Properties predicted by machine learning for materials that may not exist (not first-principles results):

Calculations on La2Si2O7(011) on a NiAl(110) substrate with ML-r²SCAN+rVV10 (remark: this method failed a lab check) yield an ideal work of separation (W_sep) of 0.88 J/m2.
With ML-r²SCAN+rVV10, we obtain for Fm-3m CaF2(111) on Fm-3m AgCl(110), fit 3 (remark: this method failed a lab check) an ideal work of separation (W_sep) of 0.45 J/m2.
With ML-r²SCAN+rVV10, we obtain for R-3m RbTmO2(0001) on F-43m AlAs(110) (remark: this method failed a lab check) an ideal work of separation (W_sep) of 0.28 J/m2.
Calculations on ZrSi(010) on a NaMgF3(010) substrate with ML-r²SCAN+rVV10 (remark: this method failed a lab check) yield an ideal work of separation (W_sep) of 0.66 J/m2.
With ML-r²SCAN+rVV10, we obtain for cubic CdS(110) on a HgI2(001) substrate (remark: this method failed a lab check) an ideal work of separation (W_sep) of 0.23 J/m2.
Calculations on ZrRu(110) on a RuAl(100) substrate with ML-r²SCAN+rVV10 (remark: this method failed a lab check) yield an ideal work of separation (W_sep) of 5.39 J/m2.
Calculations on C2/c LaNbO4(010) on Pbcn MgNb2O6(010), fit 2 with ML-r²SCAN+rVV10 (remark: this method failed a lab check) yield an ideal work of separation (W_sep) of 1.87 J/m2.
With ML-r²SCAN+rVV10, we obtain for La2Si2O7(001) on a BeSe(110) substrate (remark: this method failed a lab check) an ideal work of separation (W_sep) of 1.11 J/m2.
Calculations on WSe2(0001) on a SrHfO3(001) substrate, fit 3 with ML-r²SCAN+rVV10 (remark: this method failed a lab check) yield an ideal work of separation (W_sep) of 0.38 J/m2.
With ML-r²SCAN+rVV10, we obtain for tetragonal GeO2(110) on a Na2S5(001) substrate (remark: this method failed a lab check) an ideal work of separation (W_sep) of 0.60 J/m2.
With ML-r²SCAN+rVV10, we obtain for Bi2O2S(110) on a SrP(10-10) substrate (remark: this method failed a lab check) an ideal work of separation (W_sep) of 1.19 J/m2.
Calculations on TaAs(103) on a Pb3B(010) [Pnma] substrate with ML-r²SCAN+rVV10 (remark: this method failed a lab check) yield an ideal work of separation (W_sep) of 0.88 J/m2.
With ML-r²SCAN+rVV10, we obtain for InP(110) on a La2TiO5(001) substrate (remark: this method failed a lab check) an ideal work of separation (W_sep) of 1.06 J/m2.
With ML-r²SCAN+rVV10, we obtain for Fm-3m CaO(100) on Pnma SrSnO3(101), fit 2 (remark: this method failed a lab check) an ideal work of separation (W_sep) of 1.64 J/m2.
With ML-r²SCAN+rVV10, we obtain for P-3m1 CaCd2Sb2(0001) on P3121 Se(10-10) (remark: this method failed a lab check) an ideal work of separation (W_sep) of 0.42 J/m2.
Calculations on Fm-3m PbSe(110) on Fd-3m C(110), fit 3 with ML-r²SCAN+rVV10 (remark: this method failed a lab check) yield an ideal work of separation (W_sep) of 1.39 J/m2.
With ML-r²SCAN+rVV10, we obtain for MnPt(001) on a WSe2(0001) substrate (remark: this method failed a lab check) an ideal work of separation (W_sep) of 0.99 J/m2.
Calculations on PdS2(001) on a SiO2(001) [P41212] substrate with ML-r²SCAN+rVV10 (remark: this method failed a lab check) yield an ideal work of separation (W_sep) of 0.76 J/m2.
Calculations on AgCl(100) on a TiGa3(101) substrate with ML-r²SCAN+rVV10 (remark: this method failed a lab check) yield an ideal work of separation (W_sep) of 1.50 J/m2.
With ML-r²SCAN+rVV10, we obtain for RuAl(111) on a CuAl2(110) substrate, fit 2 (remark: this method failed a lab check) an ideal work of separation (W_sep) of 5.11 J/m2.
With ML-r²SCAN+rVV10, we obtain for IrSi(101) on a TaRu(101) substrate (remark: this method failed a lab check) an ideal work of separation (W_sep) of 4.31 J/m2.
With ML-r²SCAN+rVV10, we obtain for Sn(100) on a LaP(100) substrate (remark: this method failed a lab check) an ideal work of separation (W_sep) of 0.93 J/m2.
Calculations on Y2Ge2O7(001) on a NaCl(100) substrate with ML-r²SCAN+rVV10 (remark: this method failed a lab check) yield an ideal work of separation (W_sep) of 0.64 J/m2.
With ML-r²SCAN+rVV10, we obtain for K3Sb(0001) on a NiBr2(0001) substrate (remark: this method failed a lab check) an ideal work of separation (W_sep) of 0.48 J/m2.